These calculated values have been blurred a little, so none is exact.

For C on N's site next to Si on Al's site in wurtzite AlN (P63mc), approximate r2SCAN gives the lowest energy found relative to the nearest pair (charge 0, 4.37 Å apart) as 0.8 eV.
With the approximate r2SCAN functional, the lowest energy found relative to the nearest pair (charge 0, 4.2 Å apart) for the zirconium–nitrogen complex (ZrSc–NO) in bixbyite O$_3$Sc$_2$ works out to about 0.52 eV.
The approximate r2SCAN prediction for the lowest energy found relative to the nearest pair (charge +2, 3.79 Å apart) of the fluorine–aluminum complex (FO–AlZn) in B4 OZn is -0.42 eV.
Method: approximate r2SCAN; property: lowest energy found relative to the nearest pair (charge -2, 4.02 Å apart); structure: the yttrium–nitrogen complex (YHf–NO) in HfO$_4$Zr (Pc, chemically ordered alloy); value: -0.26 eV.
As for the vacancy–molybdenum complex (VSe–MoW) in 2H-Se$_2$W, the lowest energy found relative to the nearest pair (charge 0, 5.28 Å apart) with approximate r2SCAN comes out at about -0.08 eV.
Modelling substitutional vanadium on the silicon site adjacent to substitutional germanium on the silicon site in 4H-CSi (P6$_3$mc) with approximate r2SCAN, one finds that the lowest energy found relative to the nearest pair (charge +1, 4.36 Å apart) is about -0.1 eV.
With approximate r2SCAN, the lowest energy found relative to the nearest pair (charge +1, 3.98 Å apart) for F on S's site next to W on Mo's site in 2H-MoS2 (P63/mmc) is about -0.2 eV.
